Machine-learning estimates, not calculations

With estimated HSE06, we obtain for Te<sub>O</sub>–Si<sub>Al</sub> in corundum (Al<sub>2</sub>O<sub>3</sub>) (remark: shallow levels aren't counted) a transition level above valence band (+1/-1) of 6.61 eV.
With surrogate HSE06, we obtain for O<sub>i</sub>–Au<sub>Si</sub> in 4H-SiC a binding energy (positive if they attract) (Fermi level at the valence band's top) of 1.06 eV.
Calculations on F<sub>i</sub>–Fe<sub>Hf</sub> in baddeleyite-type HfO<sub>2</sub> with surrogate HSE06 yield a binding energy (positive if they attract) (Fe_Hf(-1) + F_i(0) → Fe_Hf–F_i(-1)) of 0.6 eV.
With surrogate HSE06, we obtain for In<sub>Hf</sub>–Ge<sub>Zr</sub> in HfZrO<sub>4</sub> (Pc, #7) (an ordered alloy) a binding energy (positive if they attract) (Ge_Zr(+1) + In_Hf(-1) → Ge_Zr–In_Hf(0)) of 0.37 eV.
Calculations on Mn<sub>i</sub>–v<sub>C</sub> in cubic diamond (C) with ML-estimated HSE06 yield a binding energy (positive if they attract) (between neutral defects) of 9.32 eV.
Calculations on La<sub>Ga</sub>–F<sub>N</sub> in wurtzite GaN with surrogate HSE06 yield a binding energy (positive if they attract) (F_N(0) + La_Ga(0) → F_N–La_Ga(0)) of 1.1 eV.
With ML-estimated HSE06, we obtain for Co<sub>i</sub>–Ti<sub>Al</sub> in B3 AlAs a binding energy (positive if they attract) (Fermi level at the valence band's top) of -0.26 eV.
Calculations on C<sub>i</sub>–Cl<sub>N</sub> in 2H-AlN with estimated HSE06 yield a binding energy (positive if they attract) (Cl_N(+2) + C_i(+4) → Cl_N–C_i(+6)) of -3.38 eV.
Calculations on F<sub>N</sub>–Al<sub>B</sub> in c-BN with ML-HSE06 yield a binding energy (positive if they attract) (between neutral defects) of 1.25 eV.
Calculations on Se<sub>P</sub>–Sc<sub>Ga</sub> in zinc blende GaP with surrogate HSE06 yield a binding energy (positive if they attract) (Fermi level at mid-gap) of 0.15 eV.
With ML-estimated HSE06, we obtain for Si<sub>Ga</sub>–Fe<sub>Ga</sub> in monoclinic Ga<sub>2</sub>O<sub>3</sub> a binding energy (positive if they attract) (Fe_Ga(+1) + Si_Ga(+1) → Fe_Ga–Si_Ga(+2)) of -0.23 eV.
Calculations on Cu<sub>i</sub>–F<sub>O</sub> in anatase TiO<sub>2</sub> (I4<sub>1</sub>/amd, #141) with ML-HSE06 yield a binding energy (positive if they attract) (F_O(+1) + Cu_i(+1) → F_O–Cu_i(+2)) of -0.07 eV.
Calculations on F<sub>O</sub>–Be<sub>Si</sub> in α-quartz SiO<sub>2</sub> (P3<sub>2</sub>21, #154) with surrogate HSE06 (remark: shallow levels aren't counted) yield a transition level above valence band (+1/0) of 0.77 eV.
With estimated HSE06, we obtain for F<sub>i</sub>–Be<sub>In</sub> in bixbyite In<sub>2</sub>O<sub>3</sub> a binding energy (positive if they attract) (Be_In(0) + F_i(-1) → Be_In–F_i(-1)) of 0.58 eV.
Calculations on Ti<sub>Hf</sub>–Ta<sub>Si</sub> in hafnon (HfSiO<sub>4</sub>) with ML-estimated HSE06 (remark: shallow levels aren't counted) yield a transition level below conduction band (-1/-2) of 1.07 eV.
Calculations on Sn<sub>Mg</sub>–Sc<sub>Mg</sub> in B1 MgO with estimated HSE06 yield a binding energy (positive if they attract) (Fermi level at mid-gap) of -0.87 eV.
With ML-estimated HSE06, we obtain for Cd on W's site next to Nb on W's site in 2H-WSe2 (P63/mmc) a binding energy (positive if they attract) (Cd_W(0) + Nb_W(-1) → Cd_W–Nb_W(-1)) of 0.15 eV.
Calculations on Ni<sub>i</sub>–Fe<sub>i</sub> in monoclinic ZrO<sub>2</sub> with ML-estimated HSE06 (remark: shallow levels aren't counted) yield a transition level below conduction band (+4/+3) of 3.35 eV.
With ML-estimated HSE06, we obtain for Se migration by the interstitial mechanism in CaF2 (Fm-3m) (fluorite-type, charge +1) a migration barrier of 1.37 eV.
With estimated HSE06, we obtain for Co<sub>i</sub>–C<sub>O</sub> in hexagonal La<sub>2</sub>O<sub>3</sub> a binding energy (positive if they attract) (Fermi level at mid-gap) of 0.2 eV.
Calculations on Mo migration by the vacancy mechanism in BAs (F-43m) (zinc-blende, on B's site, paired with a vacancy of B, charge +3) with estimated r2SCAN yield a migration barrier of 4 eV.
Calculations on C<sub>Si</sub>–Ag<sub>Si</sub> in c-Si with estimated HSE06 yield a binding energy (positive if they attract) (Ag_Si(-1) + C_Si(0) → Ag_Si–C_Si(-1)) of 0.91 eV.
Calculations on diffusion of the Ni<sub>C</sub>-v<sub>C</sub> complex in rock salt TiC with ML-predicted r2SCAN yield a migration barrier of 4.47 eV.
With estimated HSE06, we obtain for C<sub>i</sub> diffusion in zircon-type ZrSiO<sub>4</sub> (q = +4) a migration barrier of 1.96 eV.
With ML-predicted r2SCAN, we obtain for S<sub>i</sub> diffusion in zinc blende ZnTe (q = +2) a migration barrier of 0.65 eV.